Machine-learning estimates, not calculations

surrogate r2SCAN+rVV10 predicts that Fm-3m CoSi2(110) on Fm-3m MnSe(100) (remark: this method failed a lab check: work of separation) has a work of separation of 1.33 J/m².
surrogate r2SCAN+rVV10 gives a B1 LiF(100)/orthorhombic OsP2(101) stack a work of separation of 0.28 J/m².
surrogate r2SCAN+rVV10 predicts that an α-Ti3AlC2(0001)/monoclinic Ga4GeO8(001) stack (remark: this method failed a lab check: work of separation) has a work of separation of 4.23 J/m².
surrogate r2SCAN+rVV10 gives a rutile-type IrO2(100)/hexagonal NbAu2(10-10) stack a work of separation of 5.41 J/m².
surrogate r2SCAN+rVV10 predicts that a C11b TaNi2(001)/orthorhombic Ca2Si(100) stack (remark: this method failed a lab check: work of separation) has a work of separation of 2.42 J/m².
surrogate r2SCAN+rVV10 predicts that a L12 TmIn3(100)/tetragonal SnF4(001) stack (remark: this method failed a lab check: work of separation) has a work of separation of 1.86 J/m².
surrogate r2SCAN+rVV10 predicts that a hexagonal NiSb(10-11)/3C-Ag(111) stack has a work of separation of 1.91 J/m².
surrogate r2SCAN+rVV10 gives Fm-3m Cu(110) on Fm-3m NaCl(100) (remark: this method failed a lab check: work of separation) a work of separation of 0.46 J/m².
surrogate r2SCAN+rVV10 predicts that a B32 LiGa(111)/tetragonal Mn2Au(103) stack has a work of separation of 1.65 J/m².
surrogate r2SCAN+rVV10 predicts that a cubic BaSnO3(110)/cubic CdSe(110) stack has a work of separation of 1.18 J/m².
surrogate r2SCAN+rVV10 predicts that Cmcm YGe(010) on F-43m HfPdSn(110) (remark: this method failed a lab check: work of separation) has a work of separation of 2.4 J/m².
surrogate r2SCAN+rVV10 predicts that a hexagonal WC(10-10)/hexagonal Li3P(0001) stack (remark: this method failed a lab check: work of separation) has a work of separation of 0.95 J/m².
surrogate r2SCAN+rVV10 predicts that I4/m Zr5Te4(110) on R-3m Ba3V2O8(01-12) (remark: this method failed a lab check: work of separation) has a work of separation of 0.96 J/m².
surrogate r2SCAN+rVV10 predicts that a tetragonal CuAu(110)/hexagonal MoTe2(0001) stack (remark: this method failed a lab check: work of separation) has a work of separation of 0.93 J/m².
surrogate r2SCAN+rVV10 gives Pnma Co2Si(101) on P6222 NbSi2(0001) a work of separation of 4.69 J/m².
surrogate r2SCAN+rVV10 predicts that Fm-3m Rh(100) on I4/mmm MoSi2(101) has a work of separation of 5.11 J/m².